Calculated results with some random noise added

Formula  System  Functional  Result
GaN (gallium mononitride)  silicon on the gallium site next to the gallium vacancy (SiGa–VGa)  approximate HSE06  binding energy of the complex (positive means attraction) for (Si_Ga-V_Ga)²⁻ from Si_Ga¹⁺ + V_Ga³⁻ 1.83 eV
monoclinic hafnium(IV) oxide  calcium on the hafnium site next to interstitial copper (Ca_Hf–Cu_i)  approximate HSE06  binding energy of the complex (positive means attraction) for (Ca_Hf-Cu_i)³⁻ from Ca_Hf²⁻ + Cu_i¹⁻ -0.18 eV
zinc blende carborundum  boron on the silicon site next to oxygen on the carbon site (BSi–OC)  approximate HSE06  binding energy of the complex (positive means attraction) for (B_Si-O_C)¹⁺ from B_Si¹⁻ + O_C²⁺ 2.19 eV